Estimated by a model fitted to DFT

At the surrogate HSE06 level, a complex of Re at a B site and W replacing a B atom in BN (F-43m) (remark: shallow levels aren't counted) shows a +2/+1 charge-state transition energy above the VBM of 2.85 eV.